Machine-learning estimates, not calculations

Q: What does ML-predicted r²SCAN+rVV10 give for Fm3̄m TbTe (100) on I4₁/a ZrGeO₄ (001) (remark: this method failed a lab check: work of separation)?
A: The ideal work of separation is 1.2 J/m2.

Q: What does ML-predicted r²SCAN+rVV10 give for Fd-3m PrPt2(110) on P21/c LaTaO4(001) (remark: this method failed a lab check: work of separation)?
A: The ideal work of separation is 1.9 J/m2.